Estimates for ideal, clean interfaces

Calculations on the P6_3/mmc Nb2GaC(0001)/P6_3/mmc Cr2AlC(10-10) interface with ML-estimated r2SCAN+rVV10 yield a work of separation W_sep of 3.25 J/m^2.
With ML-estimated r2SCAN+rVV10, we obtain for Fm-3m Ag(111) on Pm-3n Nb3Au(110) a work of separation W_sep of 2.93 J/m^2.